Estimated by a model fitted to DFT

| compound | space group | system | theory | remark | result |
|---|---|---|---|---|---|
| c-BN | - | first-neighbour pair formed by an extra Fe atom between lattice sites and Mn occupying one B site | ML-HSE06 | shallow levels aren't counted | energy of the 0/-1 transition above the valence band top 4.97 eV |
| C | - | Bi on C moving with a neighbouring V_C in the 0 charge state, diamond-cubic | ML-estimated r2SCAN | - | migration barrier 10.76 eV |
| monoclinic ZrO2 | P21/c | Mo_Zr-H_i pair | ML-HSE06 | - | binding energy (attraction positive) for Mo_Zr(0) + H_i(-1) → Mo_Zr–H_i(-1) 0.22 eV |
| CuAu-I ordered InGaAs2 | - | substitutional Al on the Ga sublattice next to Ca in place of one Ga atom, an ordered alloy | surrogate HSE06 | - | neutral-state association energy -0.02 eV |
| wurtzite AlN | P63mc | Sr_Al substitutional defect in the first coordination shell of the Ge_Al substitutional defect | ML-HSE06 | shallow levels aren't counted | ε(0/-2) referenced to the valence band edge 5.11 eV |
| Al2O3 | C2/m | Te_O with a neighbouring V_O in charge state +1, θ-phase | ML-predicted HSE06 | - | migration energy 3.65 eV |
| β-Ga2O3 | - | Mg on Ga's site next to interstitial Cl | ML-estimated HSE06 | shallow levels aren't counted | E_C − ε(-1/-2) 0.23 eV |
| Sc2O3 | - | I_int in the -1 charge state, bixbyite | ML-HSE06 | - | diffusion barrier 1.66 eV |
| 4H-SiC | - | complex of a C_Si substitution and a Li atom at an interstitial site | estimated HSE06 | - | pair binding energy for a Fermi level at the conduction band's bottom 1.36 eV |
| ZnTe | F-43m | Sn interstitial carrying total charge +1, zinc-blende | ML-r2SCAN | - | rate-limiting migration barrier 0.8 eV |
| fluorite CeO2 | - | Al on Ce's site next to N on O's site | ML-estimated HSE06 | shallow levels aren't counted | +4/+3 level relative to the VBM 1.48 eV |
| hexagonal GaN | - | substitutional Sn on the Ga site directly beside interstitial Cl | estimated HSE06 | shallow levels aren't counted | distance of the +2/+1 level below the conduction band 1.39 eV |
| monoclinic HfO2 | P21/c | nearest-neighbor pair of tungsten at a hafnium site and carbon at an oxygen site | surrogate HSE06 | shallow levels aren't counted | +8/+6 level relative to the VBM 1.33 eV |
| HfZrO4 | Pc | Y on Zr's site next to interstitial N, an ordered alloy | estimated HSE06 | shallow levels aren't counted | transition level above valence band (0/-2) 2.74 eV |
| beta-Si3N4 | - | K substituting for Si paired with Ta at a Si site | surrogate HSE06 | shallow levels aren't counted | transition level above valence band (0/-1) 2.02 eV |
| rutile SnO2 | - | one Te atom in place of a host O atom and the Nb_Sn substitutional defect side by side | ML-estimated HSE06 | - | binding energy (positive if they attract) (between neutral defects) 0.29 eV |
| zinc-blende SiGe | - | nearest-neighbour configuration of F substituting for Ge and the Sb_Si substitutional defect, an ordered alloy | ML-estimated HSE06 | shallow levels aren't counted | ε(+1/0) measured down from the conduction band edge 0.65 eV |
| fluorite CaF2 | - | Si occupying one F site adjacent to the O-on-F substitution | ML-predicted HSE06 | - | binding energy evaluated at mid-gap 2.86 eV |
| rhombohedral LaAlO3 | R-3c | Ba_Al-F_i complex | estimated HSE06 | shallow levels aren't counted | +1/0 thermodynamic level (from VBM) 0.75 eV |
| rhombohedral YOF | - | Zr on interstitial sites, q = +4 | ML-estimated HSE06 | - | activation energy for migration 2.53 eV |
| rock-salt MgO | - | Ge on the Mg sublattice and the Sc_Mg substitutional defect side by side | estimated HSE06 | - | binding energy (positive if they attract) (between neutral defects) 0.86 eV |
| bixbyite In2O3 | - | Y_int [+3] | ML-r2SCAN | - | diffusion barrier 1.71 eV |
| zinc-blende GaP | - | silicon substituting for phosphorus beside lanthanum replacing a gallium atom | surrogate HSE06 | - | energy released by the reaction La_Ga(0) + Si_P(-1) + h⁺ → La_Ga–Si_P(0) 0.17 eV |
| quartz-type GeO2 | - | Te_O bound to a nearest-neighbour O vacancy in the +2 charge state | ML-HSE06 | - | migration barrier 3.18 eV |
| HfSiO4 | - | +2 state of C atom at an interstitial site, zircon-type | estimated r2SCAN | - | long-range migration barrier 1.67 eV |
| hexagonal La2O3 | - | nickel interstitial beside aluminum replacing a lanthanum atom | ML-estimated HSE06 | shallow levels aren't counted | transition level for +3/+2 relative to the VBM 1.04 eV |
| 2H-tungsten disulfide | P6$_{3}$/mmc, #194 | Li incorporated on the W sublattice neighboring a vanadium interstitial defect | surrogate HSE06 hybrid DFT | - | complex binding energy for n-type limit, E$_{F}$ = E$_{c}$ (isolated defects minus complex) 2.21 eV |
| wurtzite BeO | - | Mo_int, q = +1 | ML-predicted r2SCAN | - | migration energy 2.04 eV |
| diamond cubic Si | Fd-3m | complex of the silicon vacancy and a carbon interstitial | ML-predicted HSE06 | - | binding energy when E_F lies at the valence band's top 2.93 eV |
| Y2O3 | Ia-3 | Nb substituting Y and migrating via a Y vacancy carrying total charge -2, bixbyite | ML-estimated r2SCAN | - | migration barrier 3.15 eV |
| InGaZnO4 | P2/m | 1NN complex of a single Ag atom replacing Zn with one Zr atom in place of a host In atom, an ordered alloy | surrogate HSE06 | - | equilibrium binding energy at the conduction band's bottom 0.43 eV |
| zinc-blende CdTe | - | N_Te–V_Te complex [-1] | estimated r2SCAN | - | activation energy for migration 1.83 eV |